Rough figures, taken from calculations and perturbed at random

| crystal | symmetry | case | theory | remark | result |
|---|---|---|---|---|---|
| hexagonal GaN | - | single N vacancy as a nearest neighbour of Al on the Ga sublattice | approximate HSE06 | - | binding energy, neutral complex from neutral partners -0.87 eV |
| zinc-blende CdTe | - | Cl on Te's site next to a vacancy of Te | approximate HSE06 | the host may rearrange around Cl_Te–v_Te(+1) | charge-conserving binding energy for Cl_Te(+1) + v_Te(0) → Cl_Te–v_Te(+1) 0.43 eV |
| GaAs | F-43m | 0 state of N atom at an interstitial site, zinc-blende, unpaired electrons: 1 | approximate r2SCAN | - | activation energy for migration (in all three dimensions) 1.19 eV |
| ferroelectric orthorhombic HfO2 | - | C_O-F_O complex | approximate HSE06 | - | E(-1/-3) − E_VBM 5.54 eV |
| bulk 2H-MoS2 | - | 1NN complex of one C atom in place of a host S atom with a single Re atom replacing Mo | approximate HSE06 | - | ε(0/-1) above the valence band maximum 0.75 eV |
| silicon | - | S atom occupying a Si site paired with Zn replacing a Si atom | approximate HSE06 | at or just beyond a band edge in HSE06 | 0/-1 transition level relative to the CBM (downward) 0.39 eV |
| alpha-Al2O3 | R-3c | single Zn atom replacing Al immediately neighbouring C on the Al sublattice | approximate HSE06 | C_Al–Zn_Al(-6) has rearranged away from the named sites; the host may rearrange around C_Al–Zn_Al(-6); C_Al–Zn_Al(-6) may not be converged; the host may rearrange around C_Al(-3) | binding energy for C_Al(-3) + Zn_Al(-1) + 2 e⁻ → C_Al–Zn_Al(-6) 2.39 eV |
| zinc-blende SiC | - | H interstitial with one N atom in place of a host C atom as its nearest neighbour | approximate HSE06 | - | binding energy (attraction positive) for N_C(+1) + H_i(+1) → N_C–H_i(+2) -0.86 eV |
| rutile TiO2 | - | Al on Ti's site next to Ga on Ti's site | approximate HSE06 | sensitive to the host's soft mode | binding energy, neutral complex from neutral partners 0.78 eV |
| wurtzite AlN | P63mc | B on Al's site next to Li on Al's site | approximate HSE06 | - | -1/-2 level relative to the VBM 2.52 eV |
| Ge | - | Ar(i), q = 0, diamond-cubic | approximate HSE06 | - | rate-limiting migration barrier (in all three dimensions) 0.98 eV |
| beta-Ga2O3 | C2/m | Ca_Ga-V_Ga pair | approximate HSE06 | Ca_Ga–v_Ga(0) can rearrange into a lower defect; Ca_Ga–v_Ga can rearrange into a lower defect; v_Ga can rearrange into a lower defect | binding energy in the neutral charge state 2.52 eV |